Learned estimates of DFT results for possibly hypothetical materials:

Crystal, Space group, System, Theory, Surface energy γ [J/m²]
lithium hexafluoroantimonate (LiSbF6), "R-3, rhombohedral", (11-20) surface plane, ML-r2SCAN, 0.25
Na2TiSnW2O8(PO4)2, Pm, (001) surface, ML-r2SCAN, 0.54